Similarly, the ML-estimated IP of P0.91As1.09 is 4.8 eV.